Ti2V4CrO16 [P3] | ML-r2SCAN and r2SCAN+rVV10 | highest polar LO phonon frequency: 1042 1/cm
ordered Ba0.5Sr1.5Si [#26] | ML-r²SCAN | highest polar LO phonon frequency: 240 1/cm
Y4Sn2N2O13 [#19] | ML-r²SCAN | highest polar LO phonon frequency: 1382 1/cm
CsHS2O7 [P-1] | ML-r²SCAN | highest polar LO phonon frequency: 3023 1/cm
Bi3AlSe6 [Cmc21] | ML-r2SCAN+rVV10 and r2SCAN | highest polar LO phonon frequency: 377 1/cm
Pt2CdO4 [I41/amd] | ML-r²SCAN | highest polar LO phonon frequency: 658 1/cm
MnCr4InCuSe9 [#75] | ML-r2SCAN and HSE06 | highest polar LO phonon frequency: 288 1/cm
C10H12O14La2 [#2] | ML-r2SCAN+rVV10 and r2SCAN | highest polar LO phonon frequency: 3561 1/cm